## BaSr3Ca12S16 in P21
ML-DD-RSH-CAM with spin-orbit coupling results
predicted band gap: 4.2 eV

## Sr<sub>2</sub>LiSn<sub>2</sub>Te<sub>4</sub>Se<sub>3</sub> in Immm, no. 71
ML-r²SCAN+rVV10 results
bulk modulus: 39 GPa

## Cr(110) in contact with CeO<sub>2</sub>(110) (fluorite type)
ML-r²SCAN+rVV10 with HSE06 band edges results
electron barrier: 0.5 eV

## Cr-Co-Ir compound CrCo<sub>2</sub>Ir in Ama2, no. 40, (010) surface plane
ML-r²SCAN results
surface energy: 2.5 J/m²

## Si<sub>2</sub>Ag<sub>6</sub>P<sub>12</sub>O<sub>37</sub> in C2/c, no. 15
ML-r²SCAN results
hole mass: 17 m_e

## CaTa<sub>2</sub>O<sub>3</sub>(VO<sub>4</sub>)<sub>2</sub> in R-3m, no. 166
ML-r²SCAN results
hole mass: 2.5 m_e

## melt-quenched amorphous Zr<sub>31.8</sub>Hf<sub>6.8</sub>Y<sub>1.2</sub>O<sub>22.9</sub>N<sub>37.4</sub>
ML-r²SCAN+rVV10 results
remark: a learned potential made the glass
formation energy: -2.4 eV/atom

## Si<sub>5</sub>Sb<sub>6</sub> in Cmmm, no. 65
ML-r²SCAN results
bulk modulus: 38 GPa

## silver chromium sulfide (AgCrS<sub>2</sub>) in P6<sub>3</sub>mc, no. 186
ML-r²SCAN results
remark: without LO-TO splitting
top optical phonon: 394 cm⁻¹

## C<sub>10</sub>H<sub>20</sub>ClNO<sub>3</sub> in Cc, no. 9
ML-r²SCAN+rVV10 results
mean electron mass: 5 electron masses

## In<sub>0.375</sub>Ga<sub>0.625</sub>As<sub>0.125</sub>Sb<sub>0.875</sub>/In<sub>0.5</sub>Al<sub>0.375</sub>Ga<sub>0.125</sub>As heterojunction (substrate: InP(110))
ML-HSE06+SOC results
remark: this method failed a lab check
hole barrier from the first layer into the second: 1.2 eV

## YGaN2 in Pna21, (100) surface
ML-r²SCAN results
surface energy: 1.3 J/m²